{"formula": "Na4Ga2S5", "sg": "P21/c", "xc": "ML-HSE06", "predicted minimum vertical band gap in the presence of SOC [eV]": 3.80}